Approximate values: calculated results with some random noise added.

[approximate DFT-HSE06] The metastable E$_{c}$ − ε(2+/+) for C on N's site next to interstitial Ga in wurtzite GaN (P63mc) is 0.4 eV.
For reference, the approximate DFT-r2SCAN band offset shift (In$_{0.5}$Al$_{0.5}$P − In$_{0.5}$Ga$_{0.5}$P) for antimony substituted for phosphorus at the interface of In$_{0.5}$Al$_{0.5}$P grown on In$_{0.5}$Ga$_{0.5}$P(001) (1.55×10¹⁴ per cm²) is 0.01 eV.
For interstitial C diffusion in corundum aluminum oxide (q = +4) (remark: r2SCAN's barrier changed by +0.65 eV from the smaller supercell to the larger, so it may not be converged in the cell's size), the migration barrier in all three dimensions expected from approximate DFT-r2SCAN is about 4.0 eV.
For a system consisting of Pd(111) on a ZnO(11$\bar{2}$0) (wurtzite type) substrate, the approximate r2SCAN+rVV10 with HSE06 band edges electron Schottky barrier is about 0.65 eV.
As for As migration by the interstitial mechanism in GeO2 (P3121, α-quartz, charge -1), the E$_{m}$ (along [0 0 1] and possibly other directions) with approximate DFT-HSE06 comes out at 1.1 eV.
Method: approximate DFT-r2SCAN; property: complex binding energy for Al$_{Ga}^{0}$ + Mg$_{Ga}^{-}$ ⇌ (Al$_{Ga}$-Mg$_{Ga}$)$^{-}$ (positive = bound); structure: Al on Ga's site next to Mg on Ga's site in wurtzite GaN (P63mc); value: about 0.49 eV.
With the approximate DFT-r2SCAN functional, the interfacial segregation energy (Ge bulk reference) for the GaAs/Ge(110) heterojunction with C replacing an interfacial Ge atom (0.73×10¹⁴ per cm²) works out to about -0.25 eV.
Property: migration energy (E$_{m}$) parallel to [0 0 1]; system: interstitial La diffusion in ordered ferroelectric HZO (q = +3) (remark: r2SCAN's barrier changed by -0.43 eV from the smaller supercell to the larger, so it may not be converged in the cell's size; In r2SCAN a form with the displaced host atom further from the guest, or the host further rearranged, lies up to 0.4 eV below the lowest compact form; The r2SCAN search in 96 sites also met a path whose top is at only about 2.9 eV; The lowest form's or the saddle's largest moves, in the smaller cell and then in HSE06, add up to over 0.8 Å, so HSE06's value is less sure); approximate DFT-r2SCAN value: about 3.25 eV.
For a system consisting of Be on a lattice site adjacent to the C self-interstitial in cubic diamond (carbon) (remark: Be_C–C_i(0) has rearranged away from the named sites), the approximate DFT-HSE06 complex binding energy for neutral pair from neutral constituents (positive = bound) is about 6.36 eV.
Result for a TiIr$_{3}$(110) (Pm$\bar{3}$m)/SiGe(110) (F$\bar{4}$3m) stack (remark: this method failed a lab check: a barrier's change between two metals on one substrate), approximate r2SCAN+rVV10 with HSE06 band edges level, electron Schottky barrier: 0.7 eV.
Approximate DFT-HSE06 predicts the complex binding energy for neutral pair from neutral constituents (positive = bound) for Bi on a lattice site adjacent to an interstitial N atom in diamond cubic silicon (Fd$\bar{3}$m) to be 1.59 eV.
Approximate DFT-HSE06 predicts the complex binding energy for neutral pair from neutral constituents (positive = bound) for a substitutional Mg impurity at the Hf site adjacent to a substitutional Sr impurity at the Hf site in monoclinic HZO (Pc, an ordered alloy) (remark: the host may rearrange around Mg_Hf(0)) to be 1.27 eV.
In approximate LDA (Quantum ESPRESSO, on a learned potential's structure), the per-defect segregation energy associated with the F-doped Rh Σ19(331) grain boundary (large-volume substitutional site) is about -2.6 eV.
We consider Mo3In on amorphous Al2O3 (remark: a learned potential made the glass), for which the approximate DFT-r2SCAN work per unit area to separate the interface without relaxation is 1.13 J/m2.
With the approximate DFT-r2SCAN functional, the interfacial segregation energy (Ge bulk reference) for H_i at the Si$_{0.5}$Ge$_{0.5}$/Ge(001) heterointerface (1.55×10¹⁴ per cm²) (remark: the alloy is an ordered stand-in) works out to -0.19 eV.
If you need the hole injection barrier for amorphous Si0.9Mg0.1O1.9 on 4H-SiC (remark: a learned potential made the glass), approximate r2SCAN with hybrid band edges gives 2.82 eV.
Result for a substitutional B impurity at the Si site adjacent to a substitutional O impurity at the C site in 4H-silicon carbide, approximate DFT-HSE06 level, ε(+/0) − E$_{v}$: about 2.8 eV.
If approximate r2SCAN (Ansatz, relaxing) is used for the W Σ3(111) grain boundary with S substituted at the tight site, the resulting per-defect segregation energy is -3.70 eV.
